However they are worded, all statements below give machine-learned estimates of the named method's results, not calculations or measurements. Some random noise has been added.

The binding energy (neutral pair from neutral constituents, isolated defects minus complex) for a pair made of a N dopant on an As site and a Be dopant on an Al site (NAs–BeAl) in aluminum arsenide (AlAs), according to ML-estimated HSE06 hybrid DFT, is about 0.34 eV.
The predicted pairing energy (neutral pair from neutral constituents, positive if bound) for substitutional carbon on the oxygen site neighboring manganese in an interstitial position in α-SnO (No. 129), using ML-estimated HSE06 hybrid DFT, is 2.2 eV.
ML-estimated HSE06 hybrid DFT puts the association energy for neutral defects (isolated defects minus complex) for the titanium-phosphorus pair (Ti_i–P_O) in bixbyite indium(III) oxide at about 2.3 eV.
The ML-estimated HSE06 hybrid DFT prediction for the binding energy (positive if they attract) (between neutral defects) of Fe substituting for Si complexed with an interstitial Pd atom in β-Si3N4 is 4.6 eV.
The ML-estimated HSE06 hybrid DFT value of the association energy for neutral pair from neutral constituents (positive = bound) for H on O's site next to interstitial Pt in monoclinic ZrO2 (P21/c) is 3.2 eV.
If you need the pair stabilization energy (energy saved by combining two neutral defects into a neutral complex) for a defect pair in 1L-WSe2 with the Sc_W substitutional defect next to one Sb atom in place of a host W atom, ML-estimated HSE06 hybrid DFT gives about 1.0 eV.
The ML-estimated HSE06 hybrid DFT number for the binding energy (positive if they attract) (between neutral defects) of a defect pair of an Au dopant on a B site and the H interstitial in BN (F-43m, no. 216) is about 4.0 eV.
System: a S–Ag defect pair (Sᵢ–Ag_Ga) in GaP; functional: ML-estimated HSE06 hybrid DFT; binding energy E_b (positive = bound) for neutral pair from neutral constituents: 0.95 eV.
Note on the Cl$_{\mathrm{O}}$-H$_{\mathrm{O}}$ complex in ZrSiO$_4$ (I4$_1$/amd): binding energy of the complex (energy cost of separating the pair) for neutral defects with ML-estimated HSE06 hybrid DFT is about 2.83 eV.
What does ML-estimated HSE06 hybrid DFT give for the neutral-pair binding energy (positive when the pair is more stable than its separate neutral parts) of a defect pair in 1L-MoSe2 with a vacant Mo site next to Zn at a site normally held by Mo? 1.19 eV.
Note that the ML-estimated HSE06 hybrid DFT binding energy for neutral pair from neutral constituents (isolated defects minus complex) for a Mo–Sn defect pair (Moᵢ–Sn_Al) in corundum (aluminum(III) oxide) is 0.2 eV.
The ML-estimated HSE06 hybrid DFT functional places the defect-defect binding energy for Mn occupying one Mo site immediately neighbouring a single Se vacancy in 1L-MoSe2 (remark: all defects neutral) at 2.4 eV.
If ML-estimated HSE06 hybrid DFT is used for In on Al's site next to vanadium on Al's site in theta-Al2O3 (C2/m), the resulting pairing energy for neutral defects (positive means attraction) is 1.2 eV.
The ML-estimated HSE06 hybrid DFT association energy (energy released on pairing, with all species neutral) for a complex of N substituting for Mo and an adsorbed Ni atom at nearest-neighbour separation in 1L-MoTe2 is 2.9 eV.
In this work, the E_b (positive means attraction) for neutral defects for a vacancy of Hf next to Au on Hf's site in HfO2 (Pca21) at the ML-estimated HSE06 hybrid DFT level is 0.8 eV.
